Formula  Theory  Interface dipole barrier [eV]
P63/mmc Pt2B(0001) on Fd-3m Si(100)  ML-r2SCAN+rVV10  0.49
cubic lanthanum dihydride (110)/rhombohedral calcium cyanamide (11-20) interface, coincidence cell 2  ML-r2SCAN+rVV10  0.03
tetragonal dimolybdenum nitride (001)/cubic barium sulfide (100) interface  ML-r2SCAN+rVV10  1.56
P63mc BeO(0001)A on C2/c LuNbO4(010)  ML-r2SCAN+rVV10  -0.17
tetragonal zirconium silicon sulfide (001)/half-Heusler yttrium platinum antimonide (100) interface  ML-r2SCAN+rVV10  0.78
rhombohedral thallium bismuth telluride (01-12)/low-pressure magnesium boron nitride (10-10) interface, coincidence cell 2  ML-r2SCAN+rVV10  0.77
R-3m YOF(0001) on P42/nmc ZrO2(100), fit 2  ML-r2SCAN+rVV10  -0.12
Fm-3m AgBr(100) on P212121 BeO2H2(001), fit 2  ML-r2SCAN+rVV10  0.36
hexagonal gallium nitride (10-10)/tetragonal rubidium tetrafluoroaluminate (001) interface, coincidence cell 2  ML-r2SCAN+rVV10  0.67
cubic vanadium nitride (100)/silicon carbide (100) (F-43m) interface, coincidence cell 2  ML-r2SCAN+rVV10  -2.55
hexagonal tungsten mononitride (10-10)/orthorhombic calcium stannate (001) interface  ML-r2SCAN+rVV10  1.41
orthorhombic indium monosulfide (010)/hexagonal molybdenum ditelluride (0001) interface  ML-r2SCAN+rVV10  0.38
P42/mnm TiO2(110) on P-6m2 InSe(0001)  ML-r2SCAN+rVV10  0.04
R-3m NaErS2(10-14) on Fm-3m GeTe(111)  ML-r2SCAN+rVV10  -0.87
orthorhombic potassium triselenide (010)/PbFCl-type lanthanum fluorosulfide (001) interface  ML-r2SCAN+rVV10  -1.69
orthorhombic zirconium digermanide (010)/ilmenite-type calcium stannate (0001) interface  ML-r2SCAN+rVV10  3.31
cubic gallium antimonide (110)/tetragonal platinum(II) sulfide (101) interface  ML-r2SCAN+rVV10  -0.81
cubic bismuth stannate (110)/tetragonal silver aluminum sulfide (110) interface  ML-r2SCAN+rVV10  -1.26
C2/m CoGe(001) on I41/amd In2S3(001)  ML-r2SCAN+rVV10  -0.77
cubic lead selenide (111)/tetragonal silver indium sulfide (101) interface  ML-r2SCAN+rVV10  -1.06
cubic lanthanum nitride (100)/antiferroelectric lead zirconate (001) interface, coincidence cell 2  ML-r2SCAN+rVV10  -1.04
trigonal BaMg2Sb2(10-11)/silica(100) (P41212) interface, coincidence cell 4  ML-r2SCAN+rVV10  -2.21
Pm-3m TiRu(100) on Fd-3m ZnGa2O4(100), fit 2  ML-r2SCAN+rVV10  -1.36
cubic hafnium oxide (111)/orthorhombic bismuth tantalate (010) interface  ML-r2SCAN+rVV10  0.26